{"formula": "RbEu2F7", "sg": "Cmmm", "xc": "ML-r2SCAN meta-GGA", "average electron effective mass [m_e]": 28}
{"formula": "SrHf2In5Ag(10-10) slab", "sg": "P3m1, trigonal", "xc": "ML-r2SCAN meta-GGA", "surface energy per unit area [J m⁻²]": 0.89}
{"formula": "Ga3V5O12", "sg": "I212121", "case": "(101) surface", "xc": "ML-r²SCAN+U", "surface energy per unit area [J m⁻²]": 1.49}
{"formula": "4H-SiC channel with a Dy0.5Si0.5O0.7N0.7 dielectric", "xc": "ML-r²SCAN with hybrid band edges", "remark": "a learned potential made the glass; this method failed a lab check; 4f levels left out", "conduction band offset of the insulator with respect to the semiconductor [eV]": 0.89}
{"formula": "Ba4CaMo3O12", "sg": "Immm, orthorhombic", "xc": "ML-r²SCAN+U", "bulk modulus B [GPa]": 143}
{"formula": "nickel(II) bromide(0001) slab", "sg": "P-3m1, trigonal", "xc": "ML-r²SCAN+rVV10", "ionisation energy [eV]": 6.67}
{"formula": "Ba3MnN4(001) slab", "sg": "Pbca, orthorhombic", "xc": "ML-r2SCAN meta-GGA", "surface energy per unit area [J m⁻²]": 0.51}
{"formula": "a-Si0.86Sc0.14O1.068N0.575", "xc": "an ML model of a learned potential", "mass density [g/cm3]": 2.72}
{"formula": "potassium magnesium fluoride(11-26) slab", "sg": "R3c, rhombohedral", "xc": "ML-r2SCAN meta-GGA", "surface energy per unit area [J m⁻²]": 0.80}
{"formula": "TaCo3Ga2", "sg": "P4/mmm, tetragonal", "xc": "ML-r2SCAN meta-GGA", "predicted energy gap [eV]": 0.00}
{"formula": "CsIr2P2(001) slab", "sg": "I4/mmm, tetragonal", "xc": "ML-r2SCAN meta-GGA", "work function φ [eV]": 1.43}
{"formula": "ScCo4Bi", "sg": "F-43m", "xc": "ML-r2SCAN meta-GGA", "modulus of rigidity (G) [GPa]": 33.6}
{"formula": "Y5Se2", "sg": "C2/c, monoclinic", "xc": "ML-r2SCAN meta-GGA", "E_form [eV/atom]": -1.04}
{"formula": "monolayer Sb2Te3 on Rh(111)", "xc": "ML-r²SCAN+rVV10 with HSE06 band edges", "remark": "this method failed a lab check", "E_c − E_F at the interface [eV]": -0.15}
{"formula": "Ni2SbTe2 bilayer", "xc": "ML-r²SCAN+rVV10", "remark": "this method failed a lab check", "separation work [J m⁻²]": 0.423}
{"formula": "BaIr2S4", "sg": "I41/a", "xc": "ML-r²SCAN+U", "E_form [eV/atom]": -0.99}